# A fitted model's guesses for possibly hypothetical materials

crystal	space group	theory	m_e* [m₀]
RbLa2NbO6	C2/m	ML-r²SCAN	2.74
Mn2HfO6	P-31m, #162	ML-r²SCAN	2.22
NpS2Br2	Pmm2	ML-r2SCAN+rVV10	16.1
Sr2CaRhO6	P21/c, #14	ML-r²SCAN	1.48
C4H8Cl4O2Pt	C2	ML-r2SCAN+rVV10	3.2
Y3IrO6	R-3, #148	ML-r²SCAN	4.7
KMgIrH6	P3m1	ML-r²SCAN	0.78
H10Se7SO3	P63/mmc	ML-r2SCAN+rVV10	0.71
Na14Ni2O9	P-3, #147	ML-r2SCAN+U	1.09
Fe6Cu5O6F16	P21/c, #14	ML-r2SCAN+U	15.3
CaIn2S4	P21/c	ML-r²SCAN	0.32
Cu2IrPaO6	Pnn2, #34	ML-r2SCAN+U	7.3
PbAlO(BO3)	Pnma, #62	ML-r²SCAN	0.92
Cd2AuAlSe4	I-42m, #121	ML-r2SCAN+rVV10	0.098
CaEu(OH)2I2	Cm, #8	ML-r²SCAN	0.39
Bi4MoTeO12	P2, #3	ML-r²SCAN	1.42